# Learned estimates of DFT results

With ML-r2SCAN+rVV10 with HSE06 band edges, we obtain for OsAl2(001) on top of Pb2ZrTiO6(110) [perovskite (100)], fit 2 a conduction band offset of OsAl2 with respect to Pb2ZrTiO6 of 0.1 eV.